These calculated values have been blurred a little, so none is exact

crystal; case; method; result
m-HfO2; complex of substitutional N on the O site and substitutional Ta on the Hf site; approximate HSE06 hybrid DFT; (0/3+) CTL above the VBM 1.75 eV
4H-SiC; complex of substitutional B on the C site and substitutional O on the C site; approximate HSE06 hybrid DFT; E_bind (positive = bound) for neutral pair from neutral constituents 2.27 eV